Properties predicted by machine learning for real and hypothetical materials (not simulated directly):

Rh2Ge on BP(110); ML-DFT-r2SCAN; areal energy density of the interface 1.2 J m⁻²
Pm-3m CsCl(110) on P2/c InNbO4(110), fit 2; ML-r2SCAN+rVV10 (remark: this method failed a lab check); work of separation (WoS) 0.5 J m⁻²
amorphous Sb0.14Te0.44Se0.42; ML-r2SCAN with HSE06's shift (remark: a learned potential made the glass; this method failed a lab check); predicted band gap energy by the Tauc method 0.7 eV
film of Fm-3m SrSe(100) on I-42d CuInS2(110); ML-r2SCAN+rVV10 with HSE06 band edges; Ev(SrSe) - Ev(CuInS2) -0.5 eV
Ga10PdZn3O20 in C2/m, Ga/Pd site exchange, charge: 0; ML-DFT-r2SCAN; energy cost of swapping two nearby atoms 0.1 eV
Ca5Cu4S7 in P-3m1; ML-DFT-HSE06; clamped-ion dielectric permittivity ε(∞) 5.6
largely disordered Pb3Cd on amorphous ZrO2; ML-DFT-r2SCAN (remark: a learned potential made the glass; this method failed a lab check); EWF 4.0 eV
ZnCN2 in I-42d, hydrogen interstitial (H_i); an ML model of the study of a defect (r2SCAN, against HSE06's band edges) (remark: further charges may be stable); defect formation enthalpy at mid-gap EF under the growth conditions most favourable to the defect 1.8 eV
VPt3Si in P-1; ML-DFT-r2SCAN; E_form -0.6 eV atom⁻¹
PdNiTe in Pnma; ML-r2SCAN+rVV10, from the Fermi surface; mean plasma energy ħω_p 3.8 eV
NiCu2F8 in P21; ML-r2SCAN+U and HSE06; ε(0) 6.3
Fm-3m RbCl(100) on Fm-3m K2O(111); ML-r2SCAN+rVV10 (remark: this method failed a lab check); work of separation (WoS) 0.2 J m⁻²